Ca2Pd4NiGa3 [P-4m2] by ML-r²SCAN => interband ε2 (5 eV) 4.77
MgCoP [Imm2] by ML-r²SCAN => interband ε2 (5 eV) 9.3
Ti2Cu2Pd [P4/mbm] by ML-r²SCAN => interband ε2 (5 eV) 8.7
La2Zn3Ga [Fmmm] by ML-r²SCAN => interband ε2 (5 eV) 8.9
La3Al2Si4 [C2/m] by ML-r²SCAN => interband ε2 (5 eV) 8.7
Au4Zn2Al5 [C2/m] by ML-r²SCAN => interband ε2 (5 eV) 4.26
La8Zn2Ge [R-3m] by ML-r²SCAN => interband ε2 (5 eV) 4.70
Ir2Zn5 [Pmna] by ML-r²SCAN => interband ε2 (5 eV) 10.5
BaPdAsO6 [P312] by ML-r²SCAN => interband ε2 (5 eV) 3.72
BaYRhAu [R-3m] by ML-r²SCAN => interband ε2 (5 eV) 5.05
SrLaNi2Sb4 [Amm2] by ML-r²SCAN => interband ε2 (5 eV) 8.8
Sc3Zn2In4Pd9 [Cm] by ML-r²SCAN => interband ε2 (5 eV) 7.74
Zr6VNi2 [Amm2] by ML-r²SCAN => interband ε2 (5 eV) 8.7
CaAuAl6 [P4/mmm] by ML-r²SCAN => interband ε2 (5 eV) 4.35
As6C2Bi [P3m1] by ML-r²SCAN => interband ε2 (5 eV) 10.0
Zr6Mg5Ag [Cmmm] by ML-r²SCAN => interband ε2 (5 eV) 5.50
Ca4PtGa [C2/c] by ML-r²SCAN => interband ε2 (5 eV) 4.47
La5CrSi2 [Cmm2] by ML-r²SCAN => interband ε2 (5 eV) 6.64
La2Ir3PdPt4 [P-4m2] by ML-r²SCAN => interband ε2 (5 eV) 8.15
Mg2Ir2As [P4/mbm] by ML-r²SCAN => interband ε2 (5 eV) 8.48
La4B3C4 [P2/m] by ML-r²SCAN => interband ε2 (5 eV) 5.94
SrPd2InSn [P2_1/m] by ML-r²SCAN => interband ε2 (5 eV) 5.30
YPt6Si [P4/mmm] by ML-r²SCAN => interband ε2 (5 eV) 9.3
HfPd4Al3 [Pmmm] by ML-r²SCAN => interband ε2 (5 eV) 8.38